Machine-learning estimates, not calculations

formula  method  remark  work of separation [J/m²]
orthorhombic Ta3N5(001) covered by monoclinic PbTi3O7(100)  surrogate r2SCAN+rVV10  -  1.78
monoclinic HfSe3(10-1) covered by ferroelectric orthorhombic HfO2(100)  surrogate r2SCAN+rVV10  -  0.71
P63/mmc Tm(0001) on P-3m1 La2O3(01-11)  surrogate r2SCAN+rVV10  this method failed a lab check: work of separation  1.74
orthorhombic RuAs2(001) covered by orthorhombic Pd7Se4(110)  surrogate r2SCAN+rVV10  this method failed a lab check: work of separation  2.42
Mg(0001) on calcite-structured MgCO3(10−14)  surrogate r2SCAN+rVV10  this method failed a lab check: a work of adhesion's change between two substrates  0.37
hexagonal CuS(0001) covered by A15 Nb3Te(111)  surrogate r2SCAN+rVV10  -  3.8
Pd(111) on ZrO2-terminated cubic perovskite-structured BaZrO3(001)  surrogate r2SCAN+rVV10  this method failed a lab check: a work of adhesion's change between two substrates  1.39
orthorhombic CoGe2(110) covered by fcc Al(100)  surrogate r2SCAN+rVV10  -  2.74
cubic CdS(100) covered by D022 NbGa3(112)  surrogate r2SCAN+rVV10  this method failed a lab check: work of separation  1.4
Im-3m V(110) on Im-3m W(111)  surrogate r2SCAN+rVV10  -  5.37
rhombohedral CuRhO2(10-14) covered by hexagonal Ti2GaC(10-10)  surrogate r2SCAN+rVV10  this method failed a lab check: work of separation  3.35
fcc Ni(111) covered by rock-salt NdTe(100)  surrogate r2SCAN+rVV10  -  2.29
monoclinic Ir4Si5(001) covered by cubic TiIr3(110)  surrogate r2SCAN+rVV10  -  5.23
α-Cr2O3(01-12) covered by tetragonal Mo5Ge3(101)  surrogate r2SCAN+rVV10  this method failed a lab check: work of separation  2.26
cubic ZrB12(111) covered by 413 MAX phase AlTi4N3(0001)  surrogate r2SCAN+rVV10  -  8.32
Pb(001) on spinel-structured MgGa2O4(001)  surrogate r2SCAN+rVV10  this method failed a lab check: a work of adhesion's change between two substrates  0.44
hexagonal AlN(11-20) covered by A15 Nb3Au(110)  surrogate r2SCAN+rVV10  this method failed a lab check: work of separation  2.75
hexagonal TiB2(10-12) covered by hexagonal TaB2(10-12)  surrogate r2SCAN+rVV10  -  7.23
orthorhombic NiGe(001) covered by hexagonal Zr3Al3C5(0001)  surrogate r2SCAN+rVV10  -  2.42
D022 NbGa3(001) covered by cubic LaZn(110)  surrogate r2SCAN+rVV10  -  2.44
Ti(0001) on thortveitite-structured Y2Si2O7(111)  surrogate r2SCAN+rVV10  this method failed a lab check: a work of adhesion's change between two substrates  2.25
rhombohedral Ni3Se2(10-11) covered by trigonal Ti2O(0001)  surrogate r2SCAN+rVV10  -  3.48
monoclinic ScTaO4(010) covered by B2 HoRh(110)  surrogate r2SCAN+rVV10  this method failed a lab check: work of separation  1.66
hexagonal Ta3AlC2(0001) covered by cubic ScSb(100)  surrogate r2SCAN+rVV10  -  2.72